Rough figures, taken from calculations and perturbed at random

approximate hybrid DFT (HSE06) gives Si on Al's site next to a vacancy of Al in wurtzite AlN (P63mc) (remark: v_Al can rearrange into a lower defect) a binding energy (positive if they attract) (Si_Al(+1) + v_Al(0) → Si_Al–v_Al(+1)) of 0.79 eV. approximate hybrid DFT (HSE06) predicts that substitutional B on the Si site neighboring substitutional F on the O site in hafnon (HfSiO$_{4}$) has a binding energy (positive if they attract) (Fermi level at the valence band's top) of 0.41 eV. approximate hybrid DFT (HSE06) gives substitutional Al on the Zn site neighboring a S vacancy in zincblende ZnS a transition level above valence band (+1/-1) of 2.79 eV. approximate hybrid DFT (HSE06) predicts that substitutional Mg on the Si site neighboring a Si-on-N antisite in β-Si$_{3}$N$_{4}$ has a binding energy (positive if they attract) (Mg_Si(-1) + Si_N(+1) → Mg_Si–Si_N(0)) of 2.99 eV. approximate hybrid DFT (HSE06) predicts that substitutional F on the O site in cubic Sc$_{2}$O$_{3}$ has a transition level above valence band (0/-1) of 5.35 eV. approximate hybrid DFT (HSE06) predicts that substitutional C on the Ga site neighboring substitutional C on the Ga site in GaN has a transition level above valence band (+2/+1) of 2.06 eV. approximate hybrid DFT (HSE06) gives a substitutional Mg impurity neighboring a substitutional Sn impurity in cubic diamond (C) a binding energy (positive if they attract) (Mg_C(+1) + Sn_C(0) + h⁺ → Mg_C–Sn_C(+2)) of 4.46 eV. approximate hybrid DFT (HSE06) predicts that substitutional N on the O site neighboring an Al vacancy in θ-Al$_{2}$O$_{3}$ (C2/m, No. 12) (remark: N_O–v_Al can rearrange into a lower defect; v_Al(-3) may not be converged) has a binding energy (positive if they attract) (Fermi level at mid-gap) of -0.45 eV. approximate hybrid DFT (HSE06) predicts that substitutional F on the O site neighboring substitutional N on the O site in HfO$_{2}$ (Pca2$_{1}$, No. 29) (remark: the host may rearrange around F_O–N_O(+6); F_O–N_O(+6) may not be converged; the host may rearrange around N_O(+7); N_O(+7) may not be converged) has a binding energy (positive if they attract) (Fermi level at the host's own trapped hole's level) of -1.11 eV. approximate hybrid DFT (HSE06) gives substitutional C on the As site neighboring substitutional Si on the Ga site in GaAs a binding energy (positive if they attract) (between neutral defects) of 2.02 eV. approximate DFT (r2SCAN) gives $\mathrm{Ca_{i}}$ migration in rhombohedral AlLaO$_{3}$ (R$\bar{3}$c, No. 167) (charge state +2) a migration barrier (along [1 2 -1]) of 1.15 eV. approximate hybrid DFT (HSE06) gives La on Hf's site next to Ti on Hf's site in HfZrO4 (Pc) (an ordered alloy) a binding energy (positive if they attract) (La_Hf(0) + Ti_Hf(0) → La_Hf–Ti_Hf(0)) of 0.44 eV. approximate hybrid DFT (HSE06) predicts that substitutional Al on the Sn site neighboring substitutional Zn on the Sn site in rutile SnO$_{2}$ (P4$_{2}$/mnm, No. 136) (remark: the host may rearrange around Al_Sn–Zn_Sn(0); the host may rearrange around Al_Sn–Zn_Sn(-1)) has a transition level above valence band (0/-1) of 1.25 eV. approximate hybrid DFT (HSE06) gives substitutional Al on the Si site neighboring H at an interstitial site in ZrSiO$_{4}$ (I4$_{1}$/amd, No. 141) a binding energy (positive if they attract) (Al_Si(0) + H_i(+1) → Al_Si–H_i(+1)) of 0.32 eV. approximate hybrid DFT (HSE06) gives $\mathrm{B_{i}}$ migration in Si (charge state -1) a migration barrier (in all three dimensions) of 1.15 eV. approximate hybrid DFT (HSE06) predicts that substitutional Ga on the Zn site neighboring a Zn vacancy in ZnO has a transition level below conduction band (0/-1) of 1.69 eV.